* GaBiAg2S4 (Pmn21, #31): ML-r²SCAN me* 0.6 mₑ
* AgRbCl2 (R-3m): ML-HSE06 estimated bandgap 4.2 eV
* non-crystalline tin indium gallium oxide (Sn0.82In0.15Ga0.03O1.91): ML-r2SCAN with HSE06's shift (remark: a learned potential made the glass; this method failed a lab check) estimated Tauc bandgap Eg 2.2 eV
* Ti2SrO5 (Pmmn, #59): ML-r²SCAN (remark: without LO-TO splitting) ω_max(Γ) 904 1/cm